# Properties predicted by machine learning for materials that may not exist (not first-principles results)

CeAg2UO2W2 (P4mm) by ML-r²SCAN => magnetisation μ0M 0.141 T
Mo3ZnN (Pm-3m, cubic) by ML-r²SCAN => interband contribution to ε2 at 3 eV 18.4